Properties predicted by machine learning for known or invented materials (not simulated directly)

amorphous 66.3HfO2–12.4Nb2O5–21.3SiO2 (mol%)
functional: ML-r2SCAN
remark: a learned potential made the glass
static dielectric constant: 15.5

amorphous La57Hf24Ta19 oxide
functional: ML-r2SCAN
remark: a learned potential made the glass
static dielectric constant: 22.8